| compound | space group | system | method | remark | result |
|---|---|---|---|---|---|
| Rb3U2PaI2Cl4O7 | Pm | substitutional Sr impurity at the Rb site (Sr_Rb) | ML-HSE | further charges may be stable | transition level ε(+/0) measured from the VBM 1.6 eV |
| Si2TeGe2O7 | P-42_1m | (101) surface plane, from the bulk band edges | ML-r2SCAN+U | - | ionization energy 7.0 eV |
| cubic Ac(100)/orthorhombic CaSnO3(010) stack | - | - | ML-r2SCAN+rVV10 with HSE06 band edges | this method failed a lab check | n-type Schottky barrier 0.0 eV |
| amorphous As49Sr40Y11 oxide | - | - | an ML model of a learned potential | - | ρ 4.3 g cm⁻³ |
| BaSr4Sc5O15 | P4/mmm | - | ML-r2SCAN+U | - | estimated band gap 0.0 eV |
| NaAgUS3 | P2_1/m | (201) surface plane | ML-r²SCAN | - | meta-GGA (r2SCAN) adsorption energy for *F -1.0 eV |
| rhombohedral ZnInAsSe | R3m | neodymium substituting for indium | an ML model of the study of a defect (r2SCAN+rVV10, against HSE06's band edges) | further charges may be stable | defect formation energy (DFE) with E_F at the center of the band gap, under defect-favoring growth conditions 2.0 eV |
| Rh(111) contact to ML HfS2 | - | - | ML-r2SCAN+rVV10 with HSE06 band edges | this method failed a lab check | n-type Schottky barrier 0.6 eV |